Estimates, from a fitted model

For each compound: ML-estimated bulk modulus [GPa]; ML-estimated average atomic volume [Å³]; ML-estimated total thermal conductivity [W/(m K)]
Sm3BS6 = 76 21.3 1.19
As2O8Pd3 = 38.7 14.06 7.2
Al5Mn4YYb8 = 54 23.7 1.69
ErPbTa2 = 115 21.5 12.9
Hf2GaC = 161 16.01 30.0
HoP12Ru4 = 181 15.11 6.5
In0.736Ga0.184O [Fm-3m, No. 225] = 129 14.64 6.0
Ga0.5Fe0.5S2H = 38.6 17.79 3.42
Co3SiPt = 220 12.00 11.8
Ba2CoO2Zn1.9Mg0.05S2 = 70 18.60 1.62
Cr0.52Ir0.48 [Fm-3m, No. 225] = 260 13.24 43.0
K2InP2 = 25.4 29.9 1.69
In3Pd7 [P-3] = 151 16.12 42.8
Al6Gd6O24SnSr4 = 168 11.85 2.56
Ti2Si0.935O4.408F1.33H0.67 = 109 10.93 3.20
Br6CeCr = 18.5 30.2 0.76